Formula & Space group & System & Method & Surface energy [J m⁻²] \\
\hline
monoclinic CdLi$_{2}$S$_{4}$Sn & P2$_{1}$ & (001) surface & ML-r2SCAN & 0.37 \\
orthorhombic Al$_{12}$Cr$_{6}$FeMgPd$_{3}$ & Immm & (011) surface & ML-r2SCAN & 1.63 \\
rhombohedral C$_{6}$Hf$_{6}$Ta$_{3}$Tc$_{4}$ & R-3m & (0001) surface & ML-r2SCAN & 2.64 \\
orthorhombic B$_{2}$C$_{2}$Mg & Ibam & (120) surface & ML-r2SCAN & 1.62 \\
orthorhombic O$_{4}$SiSn & Cmmm & (010) surface & ML-r2SCAN & 1.09 \\
tetragonal Fe$_{8}$Hf$_{2}$InSi$_{7}$V$_{5}$ & P4 & (210) surface & ML-r2SCAN & 2.25 \\
monoclinic Be$_{2}$Br$_{6}$Pd & P2$_{1}$/c & (100) surface & ML-r2SCAN+rVV10 & 0.13 \\
ThCr2P2 & Pnma & (001) surface & ML-r2SCAN & 1.54 \\
monoclinic BiLa$_{3}$Te$_{6}$ & P2$_{1}$/m & (10-1) surface & ML-r2SCAN & 0.34 \\
cubic Nb$_{2}$VW & Fm-3m & (110) surface & ML-r2SCAN & 2.56 \\
orthorhombic Cd$_{3}$O$_{2}$Se & Imm2 & (010) surface & ML-r2SCAN & 0.53 \\
cubic CdPt$_{7}$ & Fm-3m & (211) surface & ML-r2SCAN & 1.76 \\
orthorhombic KH$_{7}$C$_{10}$O$_{3}$ & Pbam & (211) surface & ML-r2SCAN & 0.13 \\
PbSe2 & P63mc & (0001) surface & ML-r2SCAN & 0.04 \\
orthorhombic BiInO$_{4}$Ra & Pca2$_{1}$ & (010) surface & ML-r2SCAN & 0.49 \\
monoclinic Al$_{2}$CuLiO$_{8}$V$_{4}$ & Pm & (100) surface & ML-r2SCAN & 1.34 \\